These calculated values have been blurred a little, so none is exact

According to approximate DFT-HSE06, a defect pair of a Si-for-Al substitution and a Zr-for-Al substitution in α-alumina in R-3c, rhombohedral has a (−2/0) level's depth below the conduction band minimum of -0.1 eV.
At the approximate DFT-HSE06 level, a defect pair of a Zr-for-Hf substitution and an O self-interstitial in monoclinic hafnium oxide shows a (0/+2) level's depth below the conduction band minimum of 4.62 eV.
At the approximate DFT-HSE06 level, Si on Ga's site next to a vacancy of N in wurtzite GaN in P63mc shows a (+1/+2) level's depth below the conduction band minimum of 0.47 eV.
At the approximate DFT-HSE06 level, a defect pair of an In-for-Ga substitution and a N-for-O substitution in β-gallium oxide in C2/m, monoclinic (remark: In_Ga–N_O(+5) can rearrange into a lower defect; the host may rearrange around In_Ga–N_O(+5); In_Ga–N_O(+5) may not be converged; In_Ga–N_O(+4) can rearrange into a lower defect; In_Ga–N_O(+4) has rearranged away from the named sites; In_Ga–N_O(+4) may not be converged; the host may rearrange around In_Ga–N_O(+4)) shows a (+4/+5) level's depth below the conduction band minimum of 3.77 eV.
According to approximate DFT-HSE06, a defect pair of a P-for-Ge substitution and a H interstitial in zinc-blende Si0.5Ge0.5 (an ordered alloy) (remark: at or just beyond a band edge in HSE06) has a (0/+2) level's depth below the conduction band minimum of 1.3 eV.